Estimated by a model fitted to DFT

ML-predicted HSE06 predicts that the Ag_Al–H_i complex in wurtzite AlN (P63mc, hexagonal) has a binding energy of the complex (p-type limit, EF = Ev, energy released on pairing) of 0.41 eV.

ML-predicted HSE06 gives the Sr_Hf–Fe_i complex in monoclinic HfO2 a binding energy of the complex ((Sr_Hf-Fe_i)⁺² from Sr_Hf⁻¹ + Fe_i⁺³, energy released on pairing) of 2.06 eV.

ML-estimated HSE06 predicts that Sn on Ga's site next to interstitial C in wurtzite GaN (P63mc) has a binding energy of the complex (neutral pair from neutral constituents, energy released on pairing) of 0.86 eV.

estimated HSE06 predicts that the In_Si–N_i complex in diamond cubic Si has a binding energy of the complex (EF = Ev + Eg/2, energy released on pairing) of 1.02 eV.

ML-HSE06 predicts that the Ga_La–Li_La complex in rhombohedral AlLaO3 has a binding energy of the complex ((Ga_La-Li_La)⁻² from Ga_La⁰ + Li_La⁻², energy released on pairing) of 0.29 eV.

ML-estimated HSE06 gives F on Ge's site next to Ta on Si's site in zinc-blende SiGe (F-43m) (an ordered alloy) a binding energy of the complex ((F_Ge-Ta_Si)⁰ from F_Ge⁰ + Ta_Si⁰, energy released on pairing) of 1.9 eV.

ML-predicted HSE06 predicts that the Pd_C–S_C complex in cubic diamond (C) has a binding energy of the complex (p-type limit, EF = Ev, energy released on pairing) of -0.2 eV.

ML-HSE06 gives the S_O–Sc_Zr complex in m-ZrO2 a binding energy of the complex ((S_O-Sc_Zr)⁺¹ from S_O⁺² + Sc_Zr⁻¹, energy released on pairing) of 0.87 eV.

ML-HSE06 gives the Zn_Si–F_i complex in 4H-SiC (P63mc, hexagonal) a binding energy of the complex ((Zn_Si-F_i)⁻³ from Zn_Si⁻² + F_i⁻¹, energy released on pairing) of -0.76 eV.

ML-estimated HSE06 predicts that the S_O–Fe_i complex in bixbyite In2O3 (Ia-3, cubic) has a binding energy of the complex ((S_O-Fe_i)⁺² from S_O⁰ + Fe_i⁺², energy released on pairing) of 0.22 eV.

ML-predicted HSE06 gives the F_O–Li_i complex in alpha-quartz SiO2 a binding energy of the complex ((F_O-Li_i)⁰ from F_O⁻¹ + Li_i⁺¹, energy released on pairing) of 1.76 eV.

surrogate HSE06 gives the Mo_Ga–Sn_Ga complex in beta-Ga2O3 (C2/m, monoclinic) a binding energy of the complex (n-type limit, EF = Ec, energy released on pairing) of -0.03 eV.

estimated HSE06 predicts that the P_Al–Sn_Al complex in α-Al2O3 (R-3c, rhombohedral) has a binding energy of the complex ((P_Al-Sn_Al)⁺¹ from P_Al⁰ + Sn_Al⁺¹, energy released on pairing) of 0.6 eV.

ML-predicted HSE06 gives the P_Ge–Li_i complex in diamond-cubic Ge a binding energy of the complex (neutral pair from neutral constituents, energy released on pairing) of 0.02 eV.

estimated HSE06 gives Be on Hf's site next to interstitial Mn in HfZrO4 (Pc) (an ordered alloy) a binding energy of the complex (neutral pair from neutral constituents, energy released on pairing) of 6.28 eV.

surrogate HSE06 gives a B dopant on a Zn site adjacent to a N interstitial in wurtzite OZn a binding energy of the complex ((B_Zn-N_i)⁺² from B_Zn⁺¹ + N_i⁺¹, energy released on pairing) of 0.43 eV.

ML-predicted HSE06 gives the Sn_Si–Cl_i complex in sinoite (Si2N2O) a binding energy of the complex ((Sn_Si-Cl_i)⁻³ from Sn_Si⁻² + Cl_i⁻¹, energy released on pairing) of -0.32 eV.

estimated HSE06 predicts that Mg on Sn's site next to Y on Sn's site in α-SnO (P4/nmm) has a binding energy of the complex ((Mg_Sn-Y_Sn)⁺¹ from Mg_Sn⁰ + Y_Sn⁺¹, energy released on pairing) of 0.09 eV.

ML-estimated HSE06 predicts that the Ge_Y–Ti_Y complex in cubic Y2O3 has a binding energy of the complex ((Ge_Y-Ti_Y)⁻³ from Ge_Y⁻² + Ti_Y⁻¹, energy released on pairing) of 0.31 eV.

estimated HSE06 predicts that Ca on Zn's site next to F on O's site in InGaZnO4 (P2/m) (an ordered alloy) has a binding energy of the complex (EF = Ev + Eg/2, energy released on pairing) of 0.18 eV.

ML-HSE06 gives the Nb_In–Zr_In complex in zinc-blende InP (F-43m, cubic) a binding energy of the complex ((Nb_In-Zr_In)⁺³ from Nb_In⁺² + Zr_In⁺¹, energy released on pairing) of -0.55 eV.

estimated HSE06 gives the Si_Zn–N_i complex in zinc-blende ZnS (F-43m, cubic) a binding energy of the complex ((Si_Zn-N_i)⁺¹ from Si_Zn⁺² + N_i⁻¹, energy released on pairing) of 1.82 eV.

surrogate HSE06 gives Be on Zr's site next to W on Si's site in ZrSiO4 (I41/amd) a binding energy of the complex (neutral pair from neutral constituents, energy released on pairing) of 7.29 eV.

ML-predicted HSE06 gives the Ga_N–Si_N complex in beta-Si3N4 a binding energy of the complex ((Ga_N-Si_N)⁻² from Ga_N⁻¹ + Si_N⁻¹, energy released on pairing) of 0.62 eV.

surrogate HSE06 gives the F_i–Ni_i complex in cubic BN a binding energy of the complex ((F_i-Ni_i)⁰ from F_i⁻¹ + Ni_i⁺¹, energy released on pairing) of 1.55 eV.

ML-HSE06 predicts that Hf on Mo's site next to a vacancy of Mo in 2H-MoS2 (P63/mmc) has a binding energy of the complex ((Hf_Mo-V_Mo)⁰ from Hf_Mo⁰ + V_Mo⁰, energy released on pairing) of 1.09 eV.